Estimates, from a fitted model

Columns: ML-estimated energy gap [eV]; ML-estimated total thermal conductivity [W/(m K)]
Ti0.85Fe0.15O2 = 2.58, 3.5
Li2CuSn3Te8 = 0.52, 0.9
EuGa2SnTe6 = 0.90, 0.68
Sn0.09Pb0.91Se = 0.12, 1.3
Ba2RbCu3Se5 = 0.67, 0.57
KB3As2S10 (I41/a) = 2.78, 1.6
CsKSnN6H12 = 3.39, 1.6
CaPr2S4 = 2.57, 1.5
Cd2SiS4 = 3.09, 1.6
KMn0.2Cd0.8Te2 = 1.39, 0.60
Cd0.58Ge0.42Se = 1.45, 0.9
Cs2KYBr6 = 5.38, 0.56
Rb2TiAg2Se4 = 1.90, 0.55
Lu0.34Tm0.66PO4 = 8.27, 6.5
Cu0.97Fe0.03O = 1.49, 5.8
Ba0.4Ca0.6SiO3 = 6.81, 2.0
K2Cr3Te3O16 = 1.86, 3.3
In0.06Ga0.94N = 3.03, 43
Ag6Se4W3O20 = 3.14, 0.73
AlSnTlSe4 = 1.84, 0.57
Bi3Nb3LuRhO15 = 2.26, 1.0
Sr3Zn3Si5Sn4S20 = 2.64, 0.73
Tl5EuAg6Te7 = 0.73, 0.33
Sn0.95Zn1.8Cd0.2Sb2 = 0.37, 1.8